{"compound": "a-Nb₂O₅–Lu₂O₃–Al₂O₃ (81 mol% Nb₂O₅, 12 mol% Lu₂O₃, 7 mol% Al₂O₃)", "method": "ML-r²SCAN", "remark": "a learned potential made the glass", "static dielectric constant": 20}
{"compound": "amorphous Ge45Si28Zn27 oxide", "method": "ML-r²SCAN", "remark": "a learned potential made the glass", "static dielectric constant": 7.0}
{"compound": "a-GeO₂–SiO₂–MgO (66 mol% GeO₂, 17 mol% SiO₂, 17 mol% MgO)", "method": "ML-r²SCAN", "remark": "a learned potential made the glass", "static dielectric constant": 6.7}
{"compound": "amorphous Sb42Ge51S7", "method": "ML-r²SCAN", "remark": "a learned potential made the glass", "static dielectric constant": 32}
{"compound": "a-SiO₂–Al₂O₃–P₂O₅ (74.2 mol% SiO₂, 20.1 mol% Al₂O₃, 5.7 mol% P₂O₅)", "method": "ML-r²SCAN", "remark": "a learned potential made the glass", "static dielectric constant": 4.6}
{"compound": "amorphous Si66Ge15Nb10Al9 oxide", "method": "ML-r²SCAN", "remark": "a learned potential made the glass", "static dielectric constant": 4.9}
{"compound": "a-Si₀.₈₄Zr₀.₁₆O₀.₂₃N₁.₁₈", "method": "ML-r²SCAN", "remark": "a learned potential made the glass", "static dielectric constant": 11}
{"compound": "amorphous Ti81Al19 oxide", "method": "ML-r²SCAN", "remark": "a learned potential made the glass", "static dielectric constant": 26}
{"compound": "a-HfO₂–Al₂O₃–TiO₂ (71.3 mol% HfO₂, 14.9 mol% Al₂O₃, 13.8 mol% TiO₂)", "method": "ML-r²SCAN", "remark": "a learned potential made the glass", "static dielectric constant": 17}
{"compound": "a-Al₅₂C₄₈ (at.%, 2.660 g/cm3)", "method": "ML-r²SCAN", "remark": "a learned potential made the glass", "static dielectric constant": 14}
{"compound": "amorphous Si40Ca32B28 oxide", "method": "ML-r²SCAN", "remark": "a learned potential made the glass", "static dielectric constant": 6.9}
{"compound": "a-Si₀.₉₅Y₀.₀₅O₀.₆₄N₀.₈₉", "method": "ML-r²SCAN", "remark": "a learned potential made the glass", "static dielectric constant": 7.3}
{"compound": "a-Bi₂O₃–TiO₂–Nb₂O₅ (29.9 mol% Bi₂O₃, 50.7 mol% TiO₂, 19.4 mol% Nb₂O₅)", "method": "ML-r²SCAN", "remark": "a learned potential made the glass", "static dielectric constant": 30}
{"compound": "amorphous Ge18Sb14Se68", "method": "ML-r²SCAN", "remark": "a learned potential made the glass", "static dielectric constant": 12}
{"compound": "a-Ge₃₁Te₆₃Se₆ (at.%)", "method": "ML-r²SCAN", "remark": "a learned potential made the glass", "static dielectric constant": 26}
{"compound": "amorphous Si70Al12Zr11Y7 oxynitride with 39% N", "method": "ML-r²SCAN", "remark": "a learned potential made the glass", "static dielectric constant": 9}
{"compound": "amorphous Si76H24 at 2.124 g/cm³", "method": "ML-r²SCAN", "remark": "a learned potential made the glass", "static dielectric constant": 13}
{"compound": "a-ZrO₂–SrO–SiO₂ (44 mol% ZrO₂, 30 mol% SrO, 26 mol% SiO₂)", "method": "ML-r²SCAN", "remark": "a learned potential made the glass", "static dielectric constant": 14}
{"compound": "a-TeO₂–HfO₂–SiO₂ (72 mol% TeO₂, 25 mol% HfO₂, 3 mol% SiO₂)", "method": "ML-r²SCAN", "remark": "a learned potential made the glass", "static dielectric constant": 18}
{"compound": "a-HfO₂–ZnO (91 mol% HfO₂, 9 mol% ZnO)", "method": "ML-r²SCAN", "remark": "a learned potential made the glass", "static dielectric constant": 19}
{"compound": "a-P₆₆N₂₅H₉ (at.%, 2.816 g/cm3)", "method": "ML-r²SCAN", "remark": "a learned potential made the glass", "static dielectric constant": 14}
{"compound": "a-SnO₂-In₂O₃-ZnO (molar ratio 62.4:27.4:10.2)", "method": "ML-r²SCAN", "remark": "a learned potential made the glass", "static dielectric constant": 15}
{"compound": "a-BaO–ZnO–SnO₂ (41 mol% BaO, 33 mol% ZnO, 26 mol% SnO₂)", "method": "ML-r²SCAN", "remark": "a learned potential made the glass", "static dielectric constant": 14}
{"compound": "a-W₄₄Nb₃₂O₁₁H₁₃ (at.%, 2.539 g/cm3)", "method": "ML-r²SCAN", "remark": "a learned potential made the glass", "static dielectric constant": 18}
{"compound": "a-Ge₂₀Te₁₃Se₆₇ (at.%)", "method": "ML-r²SCAN", "remark": "a learned potential made the glass", "static dielectric constant": 10}
{"compound": "amorphous La91Ba5Hf4 oxide", "method": "ML-r²SCAN", "remark": "a learned potential made the glass", "static dielectric constant": 26}
{"compound": "amorphous Al65Ti35 oxide", "method": "ML-r²SCAN", "remark": "a learned potential made the glass", "static dielectric constant": 14}
{"compound": "a-Fe₁₄Te₅₉S₂₇ (at.%)", "method": "ML-r²SCAN", "remark": "a learned potential made the glass", "static dielectric constant": 27}
{"compound": "a-SiO₂–P₂O₅–TiO₂ (88 mol% SiO₂, 4.7 mol% P₂O₅, 7.3 mol% TiO₂)", "method": "ML-r²SCAN", "remark": "a learned potential made the glass", "static dielectric constant": 4.2}
{"compound": "a-SiO₂–Al₂O₃–B₂O₃ (76.5 mol% SiO₂, 12.3 mol% Al₂O₃, 11.1 mol% B₂O₃)", "method": "ML-r²SCAN", "remark": "a learned potential made the glass", "static dielectric constant": 4.2}
{"compound": "amorphous Zr54Al37Ge9 oxide", "method": "ML-r²SCAN", "remark": "a learned potential made the glass", "static dielectric constant": 17}
{"compound": "a-HfO₂–Al₂O₃–La₂O₃ (68.4 mol% HfO₂, 22.4 mol% Al₂O₃, 9.2 mol% La₂O₃)", "method": "ML-r²SCAN", "remark": "a learned potential made the glass", "static dielectric constant": 17}